Output of a DFT surrogate for real and hypothetical materials (not first-principles results).

ML-HSE06 hybrid DFT run on InRe₄C₁₄O₁₄I₃ in C2/c, No. 15 finished: predicted band gap Eg = 2.79 eV
ML-HSE06 hybrid DFT run on SrCaAs2P2W2O16 in P-1 finished: predicted band gap Eg = 3.92 eV
ML-r2SCAN meta-GGA run on non-crystalline Si₂₄.₅Pb₁₃.₂O₆₂.₃ (remark: a learned potential made the glass) finished: DC dielectric constant = 8.8
ML-r2SCAN meta-GGA run on BaLa₂Te₃ in P3̄m1, No. 164 finished: elastic shear modulus = 22.6 GPa
ML-HSE06 hybrid DFT run on MgIn2O4 in Fd-3m, O vacancy (remark: further charges may be stable) finished: trap level Et − Ev (0/+) = 2.71 eV
ML-r2SCAN with HSE06 band edges run on 6H-SiC(0001̄) covered by Sc₅Si₃ (remark: this method failed a lab check) finished: n-type Schottky barrier height = 0.94 eV
ML-r2SCAN with HSE06's shift run on non-crystalline Ga₁₄.₄Ta₁₄.₁Al₅.₈O₆₅.₆ (remark: a learned potential made the glass; this method failed a lab check) finished: predicted Tauc gap = 4.89 eV
ML-r2SCAN meta-GGA run on amorphous molybdenum-barium-boron (59 at.% Mo, 15 at.% Ba and 26 at.% B) (remark: a learned potential made the glass) finished: density = 7.22 g/cm3
ML-r2SCAN meta-GGA run on CsCl-type YPd finished: average linear thermal expansion coefficient at 300 K = 13.0 ×10⁻⁶ K⁻¹
ML-GGA-PBEsol run on LiPd₂Ni₂ in P6₃/mmc, No. 194 finished: elastic shear modulus = 60 GPa
ML-r2SCAN meta-GGA run on Hf6In3Ag3Sb13N4 in Pm finished: formation energy = -0.56 eV/atom
ML-r2SCAN meta-GGA run on amorphous Si81Al13Ti6 oxynitride with 37% N (remark: a learned potential made the glass) finished: ΔE_form = -2.17 eV/atom
ML-r2SCAN+D3 run on non-crystalline gallium-germanium-silicon-tellurium-selenium (6 at.% Ga, 30 at.% Ge, 22 at.% Si, 22 at.% Te and 20 at.% Se) (remark: a learned potential made the glass) finished: ΔE_form = -0.05 eV/atom
ML-DD-RSH-CAM run on ordered Sn₀.₈₇₅Ge₀.₁₂₅O₂ in Immm, No. 71, Al atom occupying a Ge lattice site (remark: further charges may be stable) finished: trap level Et − Ev (-/0) = 1.78 eV
ML-r2SCAN+rVV10 run on Cs₇Ta₇P₄N₄Cl₅₀ in P6₃, No. 173 finished: predicted band gap Eg = 2.82 eV
ML-r2SCAN+rVV10 run on Au₃NbTe₄ in P4̄3m, No. 215 finished: electron effective mass m* = 1.17 m_0
ML-HSE06 with spin–orbit coupling run on Al₀.₆₈₇₅In₀.₃₁₂₅As/Hg₀.₃₁₂₅Zn₀.₀₆₂₅Cd₀.₆₂₅S heterojunction on a (001) InP substrate (remark: this method failed a lab check) finished: VBM of In₀.₃₁₂₅Al₀.₆₈₇₅As relative to Hg₀.₃₁₂₅Zn₀.₀₆₂₅Cd₀.₆₂₅S = 0.81 eV
ML-HSE06 hybrid DFT run on Be₃SnO(321) slab in Pm3̄m, No. 221, from the bulk band edges finished: ionisation energy = 4.50 eV
an ML model of a dielectric-dependent hybrid with spin–orbit coupling run on β-Al₀.₂₅In₀.₂₅Ga₁.₅O₃/β-Ga₀.₇₅Al₁.₂₅O₃ heterojunction on a (2̄01) β-Al₁.₅Ga₀.₅O₃ substrate (remark: this method failed a lab check) finished: CBM of β-Al₁.₂₅Ga₀.₇₅O₃ relative to β-Al₀.₂₅In₀.₂₅Ga₁.₅O₃ = 1.11 eV
ML-r2SCAN meta-GGA run on a-SiO₂/a-HfO₂ heterostructure with a ternary oxide interlayer of 75 cation% Zr and 25 cation% Li (remark: a learned potential made the glass; this method failed a lab check; the HfO2 is largely crystalline) finished: gate threshold voltage shift = -0.362 V
ML-r2SCAN meta-GGA run on Rh₃IrPd₈ in R3m, No. 160 finished: ωp = 5.40 eV
ML-r2SCAN meta-GGA run on Ba₄Mg₃Ga₂(110) slab in C2/m, No. 12 finished: electron work function = 2.29 eV
ML-r2SCAN+U+rVV10 and HSE06 run on Ca3Fe2O5Br2 in I4/mmm finished: optical dielectric constant = 4.16
ML-r2SCAN+U run on Sr₄In₄O₁₁ in Cmmm, No. 65, temp. 300 K finished: isotopically pure lattice thermal conductivity = 2.17 W/m·K
ML-HSE06 with spin–orbit coupling run on Al₀.₉₃₇₅In₀.₀₆₂₅N/In₀.₀₆₂₅Al₀.₃₁₂₅Ga₀.₆₂₅N heterojunction on a (0001) Al₀.₆₂₅Ga₀.₃₇₅N substrate (remark: this method failed a lab check) finished: CBM of In₀.₀₆₂₅Al₀.₃₁₂₅Ga₀.₆₂₅N relative to In₀.₀₆₂₅Al₀.₉₃₇₅N = -0.85 eV
ML-r2SCAN+rVV10 run on Li₂MnGa(100) slab in F4̄3m, No. 216 finished: specific surface energy = 1.21 J/m^2
ML-r2SCAN+rVV10 with HSE06 band edges run on BaCa₅Te₆ in C2/m, No. 12, Br atom occupying a Te lattice site, optimal growth conditions for forming the defect (remark: further charges may be stable) finished: formation energy (EF = Eg/2) = -0.74 eV
ML-HSE06 hybrid DFT run on non-crystalline GeTe₉ (remark: a learned potential made the glass) finished: predicted electronic gap not counting tail states = 1.17 eV
ML-HSE06 hybrid DFT run on GeAsTe₃(0001) slab in R3̄, No. 148, from the bulk band edges finished: ionisation energy = 4.93 eV
ML-r2SCAN meta-GGA run on non-crystalline Si₃₂.₅Zr₇.₆O₁₉.₂N₄₀.₇ (remark: a learned potential made the glass) finished: DC dielectric constant = 10.3
ML-r2SCAN meta-GGA run on TmLuCl₆ in R3̄c, No. 167 finished: electron effective mass m* = 1.93 m_0
ML-r2SCAN meta-GGA run on Hf₂SiO₆ in P312, No. 149 finished: predicted band gap Eg = 4.74 eV